Surrogate-model predictions

Compound, Functional, Remark, Work of separation [J/m²]
cubic ZnS(110) covered by hexagonal Mo2GaC(0001), ML-predicted r2SCAN+rVV10, this method failed a lab check: work of separation, 2.7
P-3m1 CaCd2Sb2(0001) on Fm-3m K2PtCl6(111), ML-predicted r2SCAN+rVV10, -, 0.5
Pt(001) bonded to VSi2(0001), ML-predicted r2SCAN+rVV10, "this method has passed no lab check, and failed one on pairs that react", 5
Pmmn CuTe(001) on P-1 In4Sn3O12(001), ML-predicted r2SCAN+rVV10, this method failed a lab check: work of separation, 0.4
C2/m CoGe(110) on Pm-3m ZrRh3(100), ML-predicted r2SCAN+rVV10, -, 4
trigonal HfSe2(0001) covered by rhombohedral NaLuS2(0001), ML-predicted r2SCAN+rVV10, -, 0.4
cubic PaIr3(110) covered by hexagonal WN(0001), ML-predicted r2SCAN+rVV10, -, 5.9
Pca21 PtGeSe(010) on Pm-3m CsPbBr3(100), ML-predicted r2SCAN+rVV10, -, 0.4